Throughout this document, values are a machine-learned model's estimates of what the named functional would produce, not calculations or measurements. Some random noise has been added.

Result for the C_i–Li_Si pair in zinc-blende Si0.5Ge0.5 (an ordered alloy), ML-predicted HSE06 level, binding energy of the complex (energy released on pairing) for neutral pair from neutral constituents: about 2.1 eV.
System: a vacant site bordered by one N and two Se in substitutional positions in diamond cubic Si (Fd-3m); functional: ML-predicted HSE06; total binding energy (fully separated minus clustered, neutral charge states throughout): 7.6 eV.
At the ML-predicted HSE06 level, the trapping energy (energy released when the neutral cluster binds one more neutral interstitial) for the defect in Ge made by adding the S_i defect to a vacancy with four P on neighbouring lattice sites is 1.5 eV.
Checked the ML-predicted HSE06 interstitial detachment energy (cost of moving the added interstitial far from the cluster, all species neutral) for the Mo interstitial attached to a vacancy decorated with one Be on adjacent substitutional sites in diamond cubic Si (Fd-3m) and got about 2.7 eV.
Within ML-predicted HSE06, the pairing energy for neutral pair from neutral constituents (positive means attraction) for the (Fe_i–La_Ge) defect complex in Ge comes to about 2.2 eV.
